Estimated by a model fitted to DFT

formula  functional  remark  W_sep [J m-2]
Ca₂AsI(0001) (R3̄m)/CaMg₂As₂(0001) (P3̄m1) interface  ML-r2SCAN+rVV10  -  0.23
Ir₂Si(100) (Pnma)/ThNi₂(101̄0) (P6/mmm) interface  ML-r2SCAN+rVV10  -  5.37
Ba₃SnO(110) (Pm3̄m)/TlBiTe₂(101̄4) (R3̄m) interface  ML-r2SCAN+rVV10  this method failed a lab check: work of separation  1.02
CsCuO(100) (Cmcm)/BaBr₂(100) (Pnma) interface  ML-r2SCAN+rVV10  -  0.42
FePt(001) (P4/mmm)/PbS(100) (Fm3̄m) interface  ML-r2SCAN+rVV10  this method failed a lab check: work of separation  2.26
NbTe₄(110) (P4/mcc)/RhSi(110) (P2₁3) interface  ML-r2SCAN+rVV10  -  1.05
MoSi₂(101) (I4/mmm)/InNbO₄(110) (P2/c) interface  ML-r2SCAN+rVV10  this method failed a lab check: work of separation  1.64
InTe(111) (Fm3̄m)/SiC(110) (F4̄3m) interface  ML-r2SCAN+rVV10  this method failed a lab check: work of separation  1.83
SnO₂(110) (P4₂/mnm)/InOF(011) (Fddd) interface  ML-r2SCAN+rVV10  -  1.68
CaCN₂(011̄2) (R3̄m)/NiSi₃P₄(102) (I4̄2m) interface  ML-r2SCAN+rVV10  -  1
Im-3m Cr(110) on P63/mmc Zr3Al3C5(0001)  ML-r2SCAN+rVV10  -  2.65
Mo₃Al₂C(100) (P4₁32)/Hf₂S(101̄2) (P6₃/mmc) interface  ML-r2SCAN+rVV10  -  3.87
Re(0001) (P6₃/mmc)/Os(0001) (P6₃/mmc) interface  ML-r2SCAN+rVV10  -  7.1
Ag(110) (Fm3̄m)/YB₄(110) (P4/mbm) interface  ML-r2SCAN+rVV10  -  2.55
Mo(100) (Im3̄m)/Ti₂AlC(0001) (P6₃/mmc) interface  ML-r2SCAN+rVV10  -  4.38
BaMg₂Sb₂(101̄1) (P3̄m1)/MgSb₂O₆(100) (P4₂/mnm) interface  ML-r2SCAN+rVV10  -  0.97